* CaHI(001)/MgO(100) heterojunction: ML-r2SCAN+rVV10 with HSE06 band edges valence offset (film less substrate) -0.47 eV
* a-ZnO–In₂O₃–GeO₂ (81.5 mol% ZnO, 8.7 mol% In₂O₃, 9.8 mol% GeO₂): ML-r2SCAN+rVV10 (remark: a learned potential made the glass) Young's modulus 92 GPa
* amorphous Y55As45 oxynitride with 35% N: ML-r²SCAN (remark: a learned potential made the glass) formation energy -2.31 eV/atom
* Cs₆K₃AlSb₄ (P6₃/mmc), Sb vacancy defect, at the allowed chemical potentials that minimize its formation energy: ML-r2SCAN+rVV10 with HSE06 band edges (remark: further charges may be stable) formation energy with Fermi level in mid gap 1.12 eV